ML estimates (not first-principles results):

ML-r2SCAN meta-GGA gives AuFe2N [R3, No. 146] an elastic constant (C12) of 125 GPa.

ML-r2SCAN+rVV10 gives Cl9Nb2Tl3 [P6_3/mmc, No. 194] an elastic constant (C12) of 17 GPa.

ML-r2SCAN meta-GGA predicts that Ge4Pt [Ccce, No. 68] has an elastic constant (C12) of 62 GPa.

ML-r2SCAN meta-GGA gives Ce10S19 [P4_2/n, No. 86] an elastic constant (C12) of 47 GPa.

ML-r2SCAN+rVV10 predicts that Bi7Ca4MgSr [Pm, No. 6] has an elastic constant (C12) of 29 GPa.

ML-r2SCAN meta-GGA gives SeSn [Fm-3m, No. 225] an elastic constant (C12) of 11 GPa.

ML-r2SCAN meta-GGA gives Ca4CuPtSc2 [Amm2, No. 38] an elastic constant (C12) of 27 GPa.

ML-r2SCAN meta-GGA gives Sr2PdP2 [C2/m] an elastic constant (C12) of 38 GPa.

ML-r2SCAN meta-GGA predicts that AsMn2N7Nb15Sr [Cmcm, No. 63] has an elastic constant (C12) of 117 GPa.

ML-r2SCAN meta-GGA predicts that InSnZn [P-1, No. 2] has an elastic constant (C12) of 41 GPa.

ML-r2SCAN meta-GGA predicts that Zr2YPtCu2Al2 [P-4m2] has an elastic constant (C12) of 83 GPa.

ML-r2SCAN meta-GGA predicts that Sr2Zn2AsP2 [C2/m] has an elastic constant (C12) of 30 GPa.

ML-r2SCAN meta-GGA gives Y8InTe4S3 [R-3m] an elastic constant (C12) of 38 GPa.

ML-r2SCAN meta-GGA gives Ir2Mg3Sc6Sn4Y3 [P2_1/m, No. 11] an elastic constant (C12) of 48 GPa.

ML-r2SCAN meta-GGA gives BaLa2MoN4 [Cmcm, No. 63] an elastic constant (C12) of 69 GPa.

ML-r2SCAN meta-GGA predicts that ordered Ti0.125Hf0.125Zr0.75 [Amm2, No. 38] has an elastic constant (C12) of 68 GPa.